- monolayer ZrSe3 on Ti3C2Cl2: ML-r2SCAN+rVV10 with HSE06 band edges (remark: this method failed a lab check) Schottky barrier to the conduction band 0.40 eV
- intermetallic ScFe3 (Pm-3m, No. 221): ML-r2SCAN room-temperature resistivity 21.3 μΩ-cm
- a-InGeSnTeOx (In:Ge:Sn:Te = 46:23:16:15): ML-r2SCAN+rVV10 (remark: a learned potential made the glass) per-atom formation energy -1.72 eV per atom
- Sr3P4 (strontium phosphide) (Fdd2, No. 43): ML-r2SCAN and r2SCAN+rVV10 static dielectric constant ε_0 14.4